Learned estimates of DFT results for materials that may not exist (not simulated directly)

tetragonal YCuSb2 (P4/nmm)
functional: ML-DFT (r2SCAN)
mean linear CTE at 300 K: 16 ppm/K

rhombohedral dicalcium germanate (Ca2GeO4) (R-3)
functional: ML-r2SCAN, quasi-harmonic to first order
mean linear thermal expansion coefficient at 300 K from r2SCAN: 4 ppm/K

tetragonal ZrHg7As16 (P-4m2)
functional: ML-DFT (r2SCAN)
mean linear CTE at 300 K: 9 ppm/K

orthorhombic ScZrGe2 (Amm2)
functional: ML-r2SCAN, quasi-harmonic to first order
mean linear thermal expansion coefficient at 300 K from r2SCAN: 10 ppm/K

Al4SiC4 (P63mc)
functional: ML-r2SCAN, quasi-harmonic to first order
mean linear thermal expansion coefficient at 300 K from r2SCAN: 5 ppm/K

tetragonal Ga2SiS (I-42d)
functional: ML-r2SCAN, quasi-harmonic to first order
mean linear thermal expansion coefficient at 300 K from r2SCAN: 8 ppm/K

tetragonal V9Ga3Si2C6 (P4/mbm)
functional: ML-DFT (r2SCAN)
mean linear CTE at 300 K: 8 ppm/K

trigonal Li26AgBi9 (P31m)
functional: ML-r2SCAN+rVV10, quasi-harmonic to first order
mean linear thermal expansion coefficient at 300 K from r2SCAN: 24 ppm/K